Output of a DFT surrogate for materials that may not exist (not simulated directly):

Ni (111) contact to monolayer Bi₂Te₃; ML-r2SCAN+rVV10; work of separation without relaxation 1.48 J/m^2
PdP2 [P21]; ML-DFT-r2SCAN; static dielectric constant κ 23.8
Fe2 Ge3 [Pbcn, orthorhombic], Ge_Fe + Fe_Ge antisite pair, charge: 0; ML-DFT-r2SCAN; total energy change on exchanging the positions of two nearby atoms 2.64 eV
CaRuF6 [C2/m]; ML-r2SCAN+rVV10; estimated E_gap 0.74 eV